Estimates from a network trained on simulations for materials that may not exist:

formula & symmetry & functional & static dielectric constant \\
\hline
NdMoN3 & Pna2_1, No. 33 & ML-r²SCANh & 51.3 \\
neodymium oxytungstate & Pca2_1, No. 29 & ML-r²SCAN & 19.1 \\
CrZr2O6 & P-1, No. 2 & ML-r²SCAN+U and PBEsol+U & 31.2 \\
C7H5BrO2 & P2_1/c, No. 14 & ML-r²SCAN & 4.29 \\
NaNbTe2 & P6_3/mmc, No. 194 & ML-r²SCANh & 14.9 \\
LiYSnWO6 & P2_1, No. 4 & ML-r²SCAN & 23.2 \\
GaCr3TiSe8 & R3m, No. 160 & ML-r²SCAN and r²SCAN+rVV10 & 14.9 \\
SrMoS4 & I4_1/a, No. 88 & ML-HSE06 & 11.1 \\
KCaSiO3(OH) & P2_1, No. 4 & ML-r²SCAN and HSE06 & 8.4 \\
Sc6GaAs3S6 & C2/m, No. 12 & ML-r²SCAN & 27.3 \\
Ba6PdS5 & C2/m, No. 12 & ML-r²SCAN and r²SCAN+rVV10 & 13.9 \\
TiCuO3 & R3c & ML-r²SCAN+U and HSE06 & 29.2 \\
CsZnSiO3(OH) & P2_12_12_1, No. 19 & ML-r²SCAN & 7.0 \\
Na8Li4Mg3W3O18 & P1, No. 1 & ML-HSE06 & 12.9 \\
KAsO2 & Pbcm & ML-r²SCAN & 6.46 \\
Cs9Al3Sb3Te5Se12 & P-1, No. 2 & ML-HSEsol & 8.0 \\
RbMnSb & P4/nmm, No. 129 & ML-r²SCAN+rVV10 and PBEsol+U & 11.0 \\
Fe2AuBr8 & C2/m, No. 12 & ML-r²SCAN+U+rVV10 and PBEsol+U & 8.3 \\
Li3Cu6AgP2S10 & P2/m, No. 10 & ML-r²SCAN & 11.6 \\
TbGaTeO6 & P-31c, No. 163 & ML-r²SCAN & 12.4 \\
ordered Al1.5In1.5O4F & P-1, No. 2 & ML-r²SCAN and HSE06 & 10.4 \\
C4H12AlN & P-1, No. 2 & ML-r²SCAN and r²SCAN+rVV10 & 3.62 \\
bismuth antimonate & C2/c, No. 15 & ML-r²SCAN & 20.1 \\
K4Ru2SCl10 & I4/mmm, No. 139 & ML-r²SCAN and r²SCAN+rVV10 & 7.9 \\